Estimates, from a fitted model

Table. ML-estimated energy gap [electron-volts].
Fe2CuSe3: 0.35
CsCu3Sn2S5: 1.61
La1.99Eu0.01Te2S: 1.35
Ge0.97Co0.03O2: 4.33
CdS0.4Te0.6: 1.51
CaMgSO: 4.82
ScCaW2O8: 4.26
Sr2MgGe2S7 (P-42_1m): 3.26
LaV0.1Cr0.9O3: 2.27
Sr5Nb3.8Sb0.2O15: 3.99
B2Se3: 2.29
HgSb: 0.42
Cu1.87Ag0.1Zn0.98Ge0.09Si0.93Se4: 2.06
Ba0.16Ca1.84N2Zn: 1.74
Ag2Sn2Pb3Se8: 0.78
Hg2SiSe4: 1.61